# Estimates from a network trained on simulations for possibly hypothetical materials (not first-principles results)

compound  symmetry  system  theory  thermal-conductivity-weighted median phonon group velocity [km/s]
ordered SrTe$_{0.25}$S$_{0.75}$  #47  evaluated at temperature T = 300 K  ML-r2SCAN+rVV10  2.27
ordered NiCdTe$_{0.5}$S$_{1.5}$  #5  evaluated at temperature T = 300 K  ML-r2SCAN+rVV10  1.82
Cs$_{2}$ReI$_{6}$  #14  evaluated at temperature T = 300 K  ML-r2SCAN+rVV10  1.013
NaCa$_{3}$OsO$_{6}$  #167  evaluated at temperature T = 300 K  ML-DFT-r2SCAN  3.20
potassium tetratitanate  #11  evaluated at temperature T = 300 K  ML-DFT-r2SCAN  2.52
ReO$_{3}$Cl  #14  evaluated at temperature T = 300 K  ML-DFT-r2SCAN  1.33
Co$_{3}$As$_{2}$O$_{8}$  #36  evaluated at temperature T = 300 K  ML-r2SCAN+U  2.91
Li$_{4}$P$_{6}$W$_{3}$O$_{22}$  #160  evaluated at temperature T = 300 K  ML-r2SCAN+rVV10  2.74
BaAg2SnSe2S2  C2  at 300 K  ML-r2SCAN+rVV10  1.54
Li$_{2}$YBiS$_{4}$  #10  evaluated at temperature T = 300 K  ML-DFT-r2SCAN  2.30
Ag$_{7}$SbO$_{6}$  #146  evaluated at temperature T = 300 K  ML-DFT-r2SCAN  1.34
BiSc2TlO6  R3  at 300 K  ML-DFT-r2SCAN  2.46
Ni$_{3}$Mo$_{2}$O$_{8}$(OH)$_{2}$  #2  evaluated at temperature T = 300 K  ML-DFT-r2SCAN  2.74
MgLaAsTe  #160  evaluated at temperature T = 300 K  ML-r2SCAN+rVV10  1.94
Mg5As4P4  C2/m  at 300 K  ML-DFT-r2SCAN  2.88
Sc$_{2}$ZrO$_{5}$  #63  evaluated at temperature T = 300 K  ML-DFT-r2SCAN  3.80
Cu$_{2}$MgP$_{2}$S$_{6}$  #15  evaluated at temperature T = 300 K  ML-r2SCAN+rVV10  2.92
Sb$_{3}$O$_{4}$I  #13  evaluated at temperature T = 300 K  ML-DFT-r2SCAN  1.63
uranyl metaborate  #15  evaluated at temperature T = 300 K  ML-r2SCAN+rVV10  3.27
pyrochlore Lu$_{2}$Mn$_{2}$O$_{7}$  -  evaluated at temperature T = 300 K  ML-r2SCAN+U  3.35
Zr2Ni2GaSb  I-42d  at 300 K  ML-DFT-r2SCAN  2.95
Bi2Zr5O13  P21/c  at 300 K  ML-DFT-r2SCAN  2.38
Pb$_{2}$MnZrO$_{6}$  #225  evaluated at temperature T = 300 K  ML-r2SCAN+U  2.37
LiGe$_{2}$ScS$_{4}$  #121  evaluated at temperature T = 300 K  ML-DFT-r2SCAN  2.33
sulfur trioxide  #19  evaluated at temperature T = 300 K  ML-DFT-r2SCAN  2.56
PbMn$_{3}$V$_{2}$O$_{8}$Cl$_{2}$  #72  evaluated at temperature T = 300 K  ML-DFT-r2SCAN  2.02
Mg$_{3}$Si$_{4}$GeAs$_{2}$O$_{18}$  #19  evaluated at temperature T = 300 K  ML-DFT-r2SCAN  3.54
ordered SrAgSb$_{0.5}$P$_{0.5}$  #187  evaluated at temperature T = 300 K  ML-r2SCAN+rVV10  1.93
CrHfTiO$_{7}$  #148  evaluated at temperature T = 300 K  ML-r2SCAN+rVV10  2.34
Zn$_{2}$WO$_{5}$  #12  evaluated at temperature T = 300 K  ML-DFT-r2SCAN  2.12
BaCe2O4  Pnma  at 300 K  ML-r2SCAN+U  2.34
C$_{10}$H$_{9}$ClN$_{2}$O$_{6}$  #2  evaluated at temperature T = 300 K  ML-DFT-r2SCAN  2.32